Learned estimates of DFT results for possibly hypothetical materials (not calculations):

We ran ML-r²SCAN+rVV10 on monoclinic C₆H₈Cl₂S₂Pd (P2/c, No. 13) and found that its electron band mass is 3.9 mₑ. When a film of La(0001) (P6₃/mmc) on Ni₂Si(101) (Pnma) is calculated with ML-r²SCAN+rVV10 (remark: this method failed a lab check), the work of separation is 3.31 J m-2. When amorphous titanium sodium oxide (Ti₀.₈₄Na₀.₁₆O₁.₇₆) is calculated with ML-r²SCAN with HSE06's shift (remark: a learned potential made the glass; this method failed a lab check), the predicted optical band gap (Tauc) is 4.08 eV. We ran ML-hybrid DFT (HSE06) on Mn at the In position (MnIn) in rhombohedral ordered In₀.₅Al₀.₅As (R3m, No. 160) (remark: further charges may be stable) and found that its (0/-) CTL above the VBM is 0.15 eV. When Zr3Mo on amorphous Al2O3 is calculated with ML-DFT (r2SCAN) (remark: a learned potential made the glass), the W_sep (unrelaxed) is 3.52 J m-2. We ran ML-hybrid DFT (HSE06) on monoclinic Al1 In1 O3 (100) (C2/m, No. 12) (from the bulk band edges) and found that its ionization potential (IP) is 7.56 eV. When SiO₂/HfO₂ (amorphous, oxide dipole layer with Ce/Sc = 50/50) is calculated with ML-DFT (r2SCAN) (remark: a learned potential made the glass; this method failed a lab check; the HfO2 is largely crystalline), the V_t shift is -0.382 V. We ran ML-HSE06 with spin–orbit coupling on the interface of In₀.₂₅Ga₀.₇₅As₀.₂₅Sb₀.₇₅ with Al₀.₂₅Ga₀.₇₅Sb on a (001) GaSb substrate (remark: this method failed a lab check) and found that its band offset VBM(first layer) − VBM(second layer) is 0.03 eV. When the interface of Ba₀.₅Pb₀.₅Hf₀.₂₅Ge₀.₇₅O₃ with Ba₀.₅Sr₀.₅HfO₃ on a (001) Ba₀.₅Ca₀.₅Zr₀.₅Hf₀.₅O₃ substrate is calculated with an ML model of a dielectric-dependent hybrid with spin–orbit coupling (remark: this method failed a lab check), the band offset VBM(first layer) − VBM(second layer) is 0.83 eV. We ran ML-r²SCAN+rVV10 with HSE06 band edges on 1L α-In₂Se₃ (octahedral In down) supported on AuAl₂(111) (remark: this method failed a lab check) and found that its Schottky barrier height for electrons is -0.44 eV. We ran ML-r²SCAN+U on triclinic C1 Co1 O4 Tl1 (P1̄, No. 2) and found that its predicted bandgap energy is 1.78 eV. We ran ML-r²SCAN+rVV10 on amorphous Zr92Al8 oxynitride with 65% N (remark: a learned potential made the glass) and found that its mass density is 5.44 g/cm³. We ran ML-r²SCAN+rVV10 with HSE06 band edges on PbTe(111) (Fm3̄m) with an YPd₃(111) (Pm3̄m) overlayer (remark: this method failed a lab check) and found that its Schottky barrier height for electrons is -0.31 eV. We ran ML-HSE06 with spin–orbit coupling on the interface of In₀.₀₆₂₅Ga₀.₉₃₇₅Sb with In₀.₁₈₇₅Al₀.₈₁₂₅As₀.₄₃₇₅Sb₀.₅₆₂₅ on a (110) In₀.₅Ga₀.₅As substrate (remark: this method failed a lab check) and found that its band offset CBM(second layer) − CBM(first layer) is 0.15 eV. We ran ML-r²SCAN with HSE06 band edges on interstitial H in YMg3V4O12 (P1) (remark: further charges may be stable) and found that its (+/0) CTL above the VBM is 1.52 eV. We ran ML-DFT (r2SCAN) on paired Al-on-Sn and Sn-on-Al antisites in orthorhombic Al2 Ba3 Sn2 (Immm, No. 71) (charge: 0) and found that its total energy change on exchanging the positions of two nearby atoms is 0.57 eV. We ran ML-r²SCAN with HSE06 band edges on a V₃Si/SiGe(110) stack (remark: this method failed a lab check) and found that its Schottky barrier height for electrons is 0.60 eV. We ran ML-r²SCAN+U+rVV10 on CrMo4S2Cl16F3 (I4mm) and found that its shear modulus μ is 7.9 GPa. When Li at the Hf position (Li_Hf) in orthorhombic Hf1 O12 V4 (Pbcn, No. 60) is calculated with ML-DD-RSH-CAM (remark: further charges may be stable), the (+/0) CTL above the VBM is 2.01 eV. We ran ML-DFT (r2SCAN) on Y2TiN2 (P4/nmm) and found that its predicted bandgap energy is 0.00 eV. When a LaNi₃/Cd₂SeTe(110) stack is calculated with ML-r²SCAN with HSE06 band edges (remark: this method failed a lab check), the Schottky barrier height for electrons is -0.40 eV. We ran ML-r²SCAN+rVV10 on amorphous Si₀.₇₅₃N₀.₂₄₇:H (19 at.% H, density 2.341 g/cm³) (remark: a learned potential made the glass) and found that its tensile modulus is 114 GPa. We ran ML-DFT (r2SCAN) on monoclinic Ag1 O8 S2 Tl1 (112̄) (C2/m, No. 12) and found that its E_surf is 0.30 J m-2. We ran ML-DFT (r2SCAN) on a Mo/GaN(0001̄) stack and found that its interfacial energy σ is 1.54 J m-2.